Surrogate-model predictions

{"formula": "lead(111) (Fm-3m)/iridium monosilicide (010) (Pnma) interface", "xc": "ML-estimated r²SCAN+rVV10", "interfacial work of separation [J/m^2]": 1.91}
{"formula": "InGaAs2(100) (P-4m2) [zincblende (110)]/RbO(001) (Immm) interface", "xc": "ML-estimated r²SCAN+rVV10", "interfacial work of separation [J/m^2]": 0.44}
{"formula": "P4/nmm PaAs2(001) on Pm-3m YAg(100)", "xc": "ML-estimated r²SCAN+rVV10", "interfacial work of separation [J/m^2]": 2.19}
{"formula": "Co(0001) on Bi2O3(−101) (bismite structure)", "xc": "ML-estimated r²SCAN+rVV10", "remark": "this method failed a lab check: a work of adhesion's change between two substrates", "interfacial work of separation [J/m^2]": 1.16}
{"formula": "Co2MnGe(100) (Fm-3m)/Pt3Si(110) (C2/m) interface", "xc": "ML-estimated r²SCAN+rVV10", "interfacial work of separation [J/m^2]": 4.16}
{"formula": "TbHg(111) (Pm-3m)/ScAuSn(110) (F-43m) interface", "xc": "ML-estimated r²SCAN+rVV10", "remark": "this method failed a lab check: work of separation", "interfacial work of separation [J/m^2]": 2.24}
{"formula": "Cmcm YGe(001) on P-62m TaN(10-11)", "xc": "ML-estimated r²SCAN+rVV10", "interfacial work of separation [J/m^2]": 2.2}
{"formula": "tungsten diselenide (0001) (P6_3/mmc)/magnesium selenide (100) (Fm-3m) interface", "xc": "ML-estimated r²SCAN+rVV10", "interfacial work of separation [J/m^2]": 0.32}
{"formula": "Cu3Au(111) (Pm-3m)/Ta3B2(111) (P4/mbm) interface", "xc": "ML-estimated r²SCAN+rVV10", "interfacial work of separation [J/m^2]": 3.8}
{"formula": "gold(111)/magnesium aluminate (001) (spinel structure) interface", "xc": "ML-estimated r²SCAN+rVV10", "remark": "this method failed a lab check: a work of adhesion's change between two substrates", "interfacial work of separation [J/m^2]": 0.72}
{"formula": "titanium monoboride (210) (Pnma)/ThNi2(10-10) (P6/mmm) interface", "xc": "ML-estimated r²SCAN+rVV10", "interfacial work of separation [J/m^2]": 4.58}
{"formula": "niobium-tin(110) (Pm-3n)/cesium(110) (Im-3m) interface", "xc": "ML-estimated r²SCAN+rVV10", "interfacial work of separation [J/m^2]": 0.96}
{"formula": "Zr2Se(010) (Pnnm)/titanium ditelluride (0001) (P-3m1) interface", "xc": "ML-estimated r²SCAN+rVV10", "interfacial work of separation [J/m^2]": 1.55}
{"formula": "I4/mmm NbGa3(001) on P63/mmc Co(10-11)", "xc": "ML-estimated r²SCAN+rVV10", "interfacial work of separation [J/m^2]": 3.85}
{"formula": "AgScO2(0001) (R-3m)/strontium zinc oxide (001) (Pnma) interface", "xc": "ML-estimated r²SCAN+rVV10", "interfacial work of separation [J/m^2]": 1.35}
{"formula": "indium nitride (11-20) (P6_3mc)/germanium telluride (11-20) (R3m) interface", "xc": "ML-estimated r²SCAN+rVV10", "interfacial work of separation [J/m^2]": 0.99}
{"formula": "Pmmn TaNi3(010) on I4/m Nb4N5(001)", "xc": "ML-estimated r²SCAN+rVV10", "interfacial work of separation [J/m^2]": 4.23}
{"formula": "P-3m1 La2O3(0001) on P4/mmm K2PdCl4(100)", "xc": "ML-estimated r²SCAN+rVV10", "interfacial work of separation [J/m^2]": 0.36}
{"formula": "zirconium monosulfide (001) (P4/nmm)/Mo5Ge3(110) (I4/mcm) interface", "xc": "ML-estimated r²SCAN+rVV10", "interfacial work of separation [J/m^2]": 1.92}
{"formula": "sodium chloride (100) (Fm-3m)/tetraindium triselenide (010) (Pnnm) interface", "xc": "ML-estimated r²SCAN+rVV10", "interfacial work of separation [J/m^2]": 0.17}
{"formula": "sodium(100) (Im-3m)/Nb2AlC(0001) (P6_3/mmc) interface", "xc": "ML-estimated r²SCAN+rVV10", "interfacial work of separation [J/m^2]": 1.3}
{"formula": "Fm-3m TiN(100) on P63/mmc TiSe(10-10)", "xc": "ML-estimated r²SCAN+rVV10", "interfacial work of separation [J/m^2]": 0.7}
{"formula": "FeAl3Si2(100) (Pbcn)/ScNiSb(100) (F-43m) interface", "xc": "ML-estimated r²SCAN+rVV10", "remark": "this method failed a lab check: work of separation", "interfacial work of separation [J/m^2]": 2.09}
{"formula": "Cmce Ga(111) on P-6m2 NbN(10-10)", "xc": "ML-estimated r²SCAN+rVV10", "interfacial work of separation [J/m^2]": 1.59}
{"formula": "osmium(0001)/silica(0001) (quartz structure) interface", "xc": "ML-estimated r²SCAN+rVV10", "remark": "this method failed a lab check: a work of adhesion's change between two substrates", "interfacial work of separation [J/m^2]": 0.39}
{"formula": "tungsten(110) (Im-3m)/V3B4(110) (Immm) interface", "xc": "ML-estimated r²SCAN+rVV10", "interfacial work of separation [J/m^2]": 5.2}
{"formula": "Pna21 ZnCl2(100) on P-3m1 CaZn2As2(0001)", "xc": "ML-estimated r²SCAN+rVV10", "interfacial work of separation [J/m^2]": 0.67}
{"formula": "iron platinum (100) (P4/mmm)/copper dialuminide (101) (I4/mcm) interface", "xc": "ML-estimated r²SCAN+rVV10", "interfacial work of separation [J/m^2]": 3.82}
{"formula": "niobium disilicide (10-10) (P6_222)/Mo3Al2C(110) (P4_132) interface", "xc": "ML-estimated r²SCAN+rVV10", "interfacial work of separation [J/m^2]": 4.1}
{"formula": "lithium telluride (110) (Fm-3m)/Sr3Ti2O7(001) (I4/mmm) interface", "xc": "ML-estimated r²SCAN+rVV10", "interfacial work of separation [J/m^2]": 0.53}
{"formula": "Pm-3m VTc(111) on I41/amd Mo2N(001)", "xc": "ML-estimated r²SCAN+rVV10", "interfacial work of separation [J/m^2]": 4.21}
{"formula": "ruthenium dioxide (100) (P4_2/mnm)/CoGa(111) (Pm-3m) interface", "xc": "ML-estimated r²SCAN+rVV10", "interfacial work of separation [J/m^2]": 2.78}